* anti-anatase-structured Mo2N(100)/Ru(0001) interface: ML-r2SCAN+rVV10 (remark: this method failed a lab check) work of separation 4.32 J/m²
* BSb4MoSe9 (space group P-3m1), (0001) surface plane, from the bulk band edges: ML-HSE06 ionization energy 5.19 eV
* V2O3H (space group Imma): ML-r2SCAN+U bulk modulus 166 GPa
* Zr3La2O9 (space group C2/m), neutral O vacancy, under oxygen-rich conditions: ML-r²SCAN defect formation energy 6.28 eV